At the ML-r2SCAN meta-GGA level, the Nb–Y exchange defect in Y3NbO7 (C2221) (charge: 0) shows an energy to exchange two nearby atoms of 1.70 eV. According to ML-r2SCAN meta-GGA, the Fe–Ta exchange defect in FeTa3C4 (Pm-3m) (charge: 0) has an energy to exchange two nearby atoms of 1.94 eV. At the ML-r2SCAN meta-GGA level, the Sr–Ta exchange defect in strontium metatantalate (SrTa2O6) (Pbcn) (charge: 0) shows an energy to exchange two nearby atoms of 4.06 eV. According to ML-r2SCAN+rVV10, the Bi–Sr exchange defect in Sr4Bi2O (I4/mmm) (charge: 0) has an energy to exchange two nearby atoms of 7.11 eV. According to ML-r2SCAN meta-GGA, the Ni–Ta exchange defect in TaNi2 (Fd-3m) (charge: 0) has an energy to exchange two nearby atoms of 1.30 eV. At the ML-r2SCAN meta-GGA level, the Tm–Th exchange defect in TmTh5 (P6/mmm) (charge: 0) shows an energy to exchange two nearby atoms of -0.03 eV. At the ML-r2SCAN meta-GGA level, the Sr–U exchange defect in Sr3Th2UN6 (C2/m) (charge: 0) shows an energy to exchange two nearby atoms of 1.76 eV. According to ML-r2SCAN meta-GGA, the Mn–Pd exchange defect in PdMn2 (Pa-3) (charge: 0) has an energy to exchange two nearby atoms of 0.71 eV. According to ML-r2SCAN meta-GGA, Rh and P on each other's sites in RhSi3P3 (P21) (charge: 0) has an energy to exchange two nearby atoms of 3.18 eV. According to ML-r2SCAN meta-GGA, the P–Rb exchange defect in Rb3Ca5Ge9As8P9 (P21) (charge: 0) has an energy to exchange two nearby atoms of 2.69 eV. According to ML-r2SCAN meta-GGA, the Al–Sc exchange defect in La3Sc2Al3O12 (Ia-3d) (charge: 0) has an energy to exchange two nearby atoms of 1.21 eV. At the ML-r2SCAN meta-GGA level, Cu and Ge on each other's sites in Cu3Ge (Pmmn) (charge: 0) shows an energy to exchange two nearby atoms of 0.75 eV. At the ML-r2SCAN meta-GGA level, Y and Ir on each other's sites in Ac3Y2IrO9 (P-3m1) (charge: 0) shows an energy to exchange two nearby atoms of 1.30 eV. According to ML-r2SCAN meta-GGA, the Si–V exchange defect in V2SiC (P63/mmc) (charge: 0) has an energy to exchange two nearby atoms of 3.91 eV. According to ML-r2SCAN+rVV10, the U–La exchange defect in U3LaSb5 (P63/mcm) (charge: 0) has an energy to exchange two nearby atoms of 1.11 eV. At the ML-r2SCAN meta-GGA level, the Rb–Mn exchange defect in rubidium permanganate (RbMnO4) (Pnma) (charge: 0) shows an energy to exchange two nearby atoms of 5.59 eV. At the ML-r2SCAN meta-GGA level, the Si–Zr exchange defect in zirconium monosilicide (ZrSi) (Pm-3m) (charge: 0) shows an energy to exchange two nearby atoms of 2.47 eV. According to ML-r2SCAN meta-GGA, the Na–Sb exchange defect in SrNa4Sb2 (R-3m) (charge: 0) has an energy to exchange two nearby atoms of 3.12 eV. According to ML-r2SCAN meta-GGA, the Se–Rh exchange defect in SeRhP (P-62m) (charge: 0) has an energy to exchange two nearby atoms of 4.31 eV. At the ML-r2SCAN meta-GGA level, the Bi–In exchange defect in In2BiO2 (I4/mmm) (charge: 0) shows an energy to exchange two nearby atoms of 1.74 eV. According to ML-r2SCAN meta-GGA, the Cr–Ni exchange defect in CrNiAl4 (P4/mmm) (charge: 0) has an energy to exchange two nearby atoms of 0.57 eV. According to ML-r2SCAN meta-GGA, the Cl–Pd exchange defect in palladium(II) chloride (PdCl2) (P42/mnm) (charge: 0) has an energy to exchange two nearby atoms of 3.82 eV. According to ML-r2SCAN meta-GGA, the Co–Ir exchange defect in CoIr (P21/m) (charge: 0) has an energy to exchange two nearby atoms of 0.02 eV. According to ML-r2SCAN meta-GGA, the Sn–P exchange defect in tin(IV) pyrophosphate (SnP2O7) (P212121) (charge: 0) has an energy to exchange two nearby atoms of 3.87 eV. At the ML-r2SCAN meta-GGA level, the As–Si exchange defect in NiSi2B29As31 (Cm) (charge: 0) shows an energy to exchange two nearby atoms of 0.76 eV. According to ML-r2SCAN+U, the Fe–Y exchange defect in yttrium orthoferrite (YFeO3) (Pnma) (charge: 0) has an energy to exchange two nearby atoms of 2.68 eV. According to ML-r2SCAN meta-GGA, the Ga–Mg exchange defect in LaMgGa (P-62m) (charge: 0) has an energy to exchange two nearby atoms of 0.92 eV. At the ML-r2SCAN meta-GGA level, the Si–Ti exchange defect in TiSi3 (P63/mmc) (charge: 0) shows an energy to exchange two nearby atoms of 2.80 eV. At the ML-r2SCAN meta-GGA level, the Se–Hg exchange defect in mercury gallium selenide (HgGa2Se4) (I-4) (charge: 0) shows an energy to exchange two nearby atoms of 2.98 eV. At the ML-r2SCAN+rVV10 level, P and Zn on each other's sites in KZnGaP2 (I-4m2) (charge: 0) shows an energy to exchange two nearby atoms of 2.80 eV. At the ML-r2SCAN meta-GGA level, the Ti–Ir exchange defect in Hf8NpTi2SnIr7 (Pmm2) (charge: 0) shows an energy to exchange two nearby atoms of 0.69 eV. At the ML-r2SCAN meta-GGA level, the Ru–Ba exchange defect in Ba3Ru2O7 (I4/mmm) (charge: 0) shows an energy to exchange two nearby atoms of 5.99 eV.